Machine-learning estimates, not calculations

Pt(110) on a Cu$_{2}$GeTe$_{3}$(010) substrate by ML-estimated r2SCAN+rVV10 => work of separation per unit area 2.34 J/m2
Ti$_{2}$AlC(0001) on a CdZnTe$_{2}$(100) [zincblende (110)] substrate by ML-estimated r2SCAN+rVV10 (remark: this method failed a lab check: work of separation) => work of separation per unit area 2.37 J/m2